Predictions of a model fitted to DFT for known or invented materials (not calculations).

ML-DFT-r2SCAN run on Ho4Co3Ge16 (holmium cobalt germanide) in P4/mmm finished: ħω_p = 2.8 eV
an ML model of the study of a defect (r²SCAN, against HSE06's band edges, with one trapped carrier's self-interaction removed) run on Mg3BN3 in P4/mmm, Be on B's site (remark: further charges may be stable) finished: ΔH_f of the defect at E_F = E_VBM + E_g/2 in its most favorable growth limit = 0.3 eV
ML-DFT-HSE06 run on CeZr3O8 (cerium zirconium oxide) in P-1, (102) slab, from the bulk band edges finished: E_vac − E_VBM = 7.3 eV
ML-r²SCAN with HSE06's shift run on amorphous hafnium aluminum oxynitride (Al/(Hf+Al) = 0.03, N/(N+O) = 0.49) (remark: a learned potential made the glass; this method failed a lab check) finished: predicted Tauc optical gap = 3.2 eV
ML-DFT-r2SCAN run on YScAl8Cu16 intermetallic in I4/mmm finished: B_0 = 131 GPa
ML-r²SCAN+rVV10 run on Y3Ag3ZrTe8 (yttrium silver zirconium telluride) in R-3m finished: B_0 = 44 GPa
ML-DFT-r2SCAN run on La2Rh3Pt5 in Ibam, (100) surface finished: surface energy per unit area = 1.6 J/m2
ML-DFT-r2SCAN run on TiCrFe in Amm2 (remark: without LO-TO splitting) finished: highest phonon wavenumber at q = 0 (without LO–TO splitting) = 386 1/cm